Formula  Symmetry  Method  Remark  Result
AcAs3S6  P21/m  ML-r2SCAN+rVV10 and r2SCAN  -  highest polar longitudinal frequency 380 cm-1
amorphous Si23W7Se70  -  ML-r2SCAN+rVV10  a learned potential made the glass  mean bond length 2.327 Å
Cd4MgS4Te  No. 82  ML-r2SCAN and r2SCAN+rVV10  -  refractive index 2.35
scandium titanium cobalt boride Sc2TiCo5B2  No. 127  ML-r²SCAN  -  reflectance (550 nm) 51.3 %
rubidium potassium molybdenum chloride Rb2KMoCl6  No. 225  ML-r2SCAN+U shifted to the HSE06 gap  -  onset of direct absorption at 1 per μm 4.43 eV
Cl2H20N4P24  No. 12  ML-r2SCAN+rVV10  -  estimated least direct gap 1.65 eV
K7Fe4O8  Cc  ML-r2SCAN+rVV10  -  universal anisotropy index 0.58
RbK2VSe4  I-42m  ML-r2SCAN+rVV10 shifted to the HSE06 gap  -  onset of direct absorption at 1 per μm 2.07 eV
titanium manganese oxide TiMnO4  No. 65  ML-r2SCAN+U  -  hole mass (along c) 1.76 m_e
Co2MnIn  R3  ML-r²SCAN  -  elastic constant (C33) 227 GPa
Y-Hf-Re compound YHf2Re6  No. 63  ML-r²SCAN  -  highest phonon frequency 250 cm-1
CuGaHO3  No. 1  ML-HSE  -  estimated least direct gap with spin-orbit coupling 3.74 eV
Sr4AlIn3Se10  P-1  ML-r2SCAN+rVV10  -  isochoric specific heat at 298 K 0.284 J/(g K)
As2GePtSr6  No. 12  ML-r²SCAN  -  reflectance (550 nm) 33.3 %
F2Pd5Si2  No. 1  ML-r²SCAN  -  highest plasma frequency 3.35 eV
CuGe12Pt3Y2Zr6  No. 1  ML-r²SCAN  -  volume 18.4 Å³ per atom